Estimated by a model fitted to DFT

crystal & symmetry & case & theory & remark & result \\
\hline
CuAu-type GaInAs₂ & - & vacancy–Cl defect pair (Va_In–Cl_As), ordered arrangement of the alloy atoms & surrogate HSE & - & E_b (Fermi level at the conduction band minimum, > 0 is attractive) 2.14 eV \\
zincblende indium phosphide & F-43m & W–Be defect pair (W_In–Be_In) & estimated HSE & shallow levels aren't counted & double donor level (2+/+) above E_v 0.62 eV \\
HZO (HfZrO₄) & Pc & Y–Ti defect pair (Y_Zr–Ti_Zr), ordered arrangement of the alloy atoms & ML-predicted HSE & shallow levels aren't counted & double acceptor level (-/2-) below E_c 1.57 eV \\
wurtzite aluminum nitride & P6₃mc & Sn–Li defect pair (Sn_Al–Li_Al) & estimated HSE & shallow levels aren't counted & acceptor level (0/-) above E_v 1.34 eV \\
hafnium oxide (HfO₂) & P2₁/c & interstitial W (Wᵢ) diffusion, monoclinic, +6 charge state & ML-estimated HSE & - & migration barrier 2.46 eV \\
sapphire (alumina) & - & Ni–Ga defect pair (Ni_Al–Ga_Al) & ML-HSE & - & E_b (Fermi level in the middle of the gap, > 0 is attractive) 0.01 eV \\
c-silicon & - & Ni–Ru defect pair (Niᵢ–Ru_Si) & estimated HSE & - & E_b (neutral pair from neutral constituents, > 0 is attractive) 0.32 eV \\
IGZO (InGaZnO₄) & P2/m & Fe–Ba defect pair (Feᵢ–Ba_Ga), ordered arrangement of the alloy atoms & surrogate HSE & - & E_b (Ba_Ga× + Feᵢ•• ⇌ (Ba_Ga–Feᵢ)••, > 0 is attractive) 1.09 eV \\